CuSnS2 in P1, neutral Sn vacancy, Sn-rich
functional: ML-DFT (r2SCAN)
formation energy E_f: 1.49 eV

iron orthoniobate (FeNbO4) in Pnna, No. 52, neutral Fe vacancy (V_Fe), iron-rich environment
functional: ML-DFT (r2SCAN)
formation energy E_f: 7.72 eV

SrYZrAlO6 in C2, No. 5, neutral Zr vacancy (V_Zr), zirconium-rich environment
functional: ML-r2SCAN+U
formation energy E_f: 15.56 eV

MgBe4BN2 in P63/mmc, No. 194, neutral N vacancy (V_N), nitrogen-rich environment
functional: ML-DFT (r2SCAN)
formation energy E_f: 4.89 eV

scandium borate (ScBO3) in R-3c, No. 167, neutral O vacancy (V_O), oxygen-rich environment
functional: ML-r2SCAN+rVV10
formation energy E_f: 6.94 eV

LiBiSe2 in P41212, neutral Li vacancy, Li-rich
functional: ML-r2SCAN+rVV10
formation energy E_f: 2.62 eV

Sn3SbTe2 in I4mm, No. 107, neutral Te vacancy (V_Te), tellurium-rich environment
functional: ML-r2SCAN+rVV10
formation energy E_f: 1.62 eV

Ti4Nb3Mo2 in P-1, No. 2, neutral Ti vacancy (V_Ti), titanium-rich environment
functional: ML-DFT (r2SCAN)
formation energy E_f: 2.61 eV